Predictions of a model fitted to DFT for known or invented materials (not calculations).

Q: What does ML-r2SCAN+rVV10 give for Gd₅Mg₄(110) (I4/mmm, No. 139)?
A: The surface energy per unit area is 1.04 J/m².

Task: estimate the ML-r²SCAN result for LaSc(PO₄)₂(0001) (P3̄m1, No. 164) (from the bulk band edges).
Answer: IP 5.13 eV